Estimated by a model fitted to DFT

When Se on O's site next to Zr on Hf's site in monoclinic HfO2 [P21/c] is calculated with ML-estimated DFT-HSE06 (remark: shallow levels aren't counted), the (+4/+2) level relative to the valence band maximum is 1.15 eV.

When the vacancy-tin pair (VAl–SnAl) in wurtzite aluminum nitride is calculated with ML-predicted DFT-HSE06 (remark: shallow levels aren't counted), the (0/−1) level relative to the valence band maximum is 2.04 eV.

When the sodium-carbon pair (NaGe–CGe) in rutile germanium dioxide [P42/mnm, No. 136] is calculated with ML-predicted DFT-HSE06 (remark: shallow levels aren't counted), the (−2/−3) level relative to the valence band maximum is 1.97 eV.

We ran surrogate DFT-HSE06 on the nitrogen-indium pair (NO–InZr) in monoclinic zirconia [P21/c, No. 14] (remark: shallow levels aren't counted) and found that its (+1/−2) level relative to the valence band maximum is 2.14 eV.

We ran surrogate DFT-HSE06 on the lanthanum-indium pair (LaW–InW) in 2H-tungsten diselenide (remark: shallow levels aren't counted) and found that its (−2/−3) level relative to the valence band maximum is 1.22 eV.

We ran ML-predicted DFT-HSE06 on the vacancy-scandium pair (VZr–ScHf) in HfZrO4 (HZO) [Pc, No. 7] (an ordered alloy) (remark: shallow levels aren't counted) and found that its (−2/−3) level relative to the valence band maximum is 1.92 eV.

When the tantalum-arsenic pair (TaZn–AsS) in zinc-blende ZnS [F-43m, No. 216] is calculated with ML-predicted DFT-HSE06 (remark: shallow levels aren't counted), the (+1/0) level relative to the valence band maximum is 0.49 eV.

When the hafnium-beryllium pair (HfC–BeC) in diamond (carbon) is calculated with ML-predicted DFT-HSE06 (remark: shallow levels aren't counted), the (+1/0) level relative to the valence band maximum is 0.87 eV.

When the aluminum-silver pair (AlSi–AgSi) in diamond cubic silicon [Fd-3m, No. 227] is calculated with ML-DFT-HSE06 (remark: shallow levels aren't counted), the (0/−1) level relative to the valence band maximum is 0.62 eV.

We ran estimated DFT-HSE06 on the sodium-lanthanum pair (Na_i–La_Al) in sapphire (alumina) (remark: shallow levels aren't counted) and found that its (+1/−1) level relative to the valence band maximum is 7.43 eV.

When the fluorine-platinum pair (F_i–Pt_Si) in 4H-silicon carbide is calculated with ML-DFT-HSE06 (remark: shallow levels aren't counted), the (+1/0) level relative to the valence band maximum is 0.92 eV.

When Sr on Y's site next to Zr on Y's site in cubic Y2O3 [Ia-3] is calculated with ML-estimated DFT-HSE06 (remark: shallow levels aren't counted), the (0/−1) level relative to the valence band maximum is 5.35 eV.